Machine-learning estimates, not calculations

crystal; method; remark; work of separation [J/m²]
hexagonal yttrium diboride (10-10) grown on tetragonal copper indium sulfide (101); ML-r2SCAN+rVV10; this method failed a lab check: work of separation; 2.28
Pm-3n V3Si(110) on Pmmn RuB2(110); ML-r2SCAN+rVV10; -; 4.76
tetragonal pentamolybdenum trisilicide (110) grown on cubic Li₂AgSb (110); ML-r2SCAN+rVV10; this method failed a lab check: work of separation; 1.94
Pm-3m Pd3Sn(110) on Fm-3m Cu(100); ML-r2SCAN+rVV10; -; 3.14
trigonal tantalum hemicarbide (01-11) grown on tantalum nitride (11-20) (P-62m); ML-r2SCAN+rVV10; -; 3.78
orthorhombic copper cadmium germanium sulfide (010) grown on orthorhombic silver thioarsenate (010); ML-r2SCAN+rVV10; -; 0.7
orthorhombic strontium zinc oxide (100) grown on trigonal AgScSe₂ (0001); ML-r2SCAN+rVV10; -; 1.03
P63/mmc NiSb(10-10) on P63/mmc V2AlC(0001); ML-r2SCAN+rVV10; -; 3.04
Pt(111) on Si-ended W5Si3(110) (W5Si3 structure); ML-r2SCAN+rVV10; this method has passed no lab check, and failed one on pairs that react; 4.28
Pd(001) on GeO2(0001) (quartz structure); ML-r2SCAN+rVV10; this method failed a lab check: a work of adhesion's change between two substrates; 0.55
Cmcm ZrGe2(010) on P63/mmc NiAs(10-11); ML-r2SCAN+rVV10; -; 2.86
rhombohedral nickel(II) sulfide (11-20) grown on orthorhombic vanadium monoboride (010); ML-r2SCAN+rVV10; -; 3.58
tetragonal Ta₂Ni (101) grown on tetragonal zirconium trialuminide (001); ML-r2SCAN+rVV10; -; 3.99
Pm-3n Nb3Ge(100) on Fm-3m Rb2TeCl6(100); ML-r2SCAN+rVV10; this method failed a lab check: work of separation; 0.65
Ti-terminated aluminium diboride-structured titanium diboride (0001) with an osmium (0001) overlayer; ML-r2SCAN+rVV10; this method has passed no lab check, and failed one on pairs that react; 6.03
hexagonal zirconium (10-11) grown on columbite magnesium niobate (100); ML-r2SCAN+rVV10; this method failed a lab check: work of separation; 2.2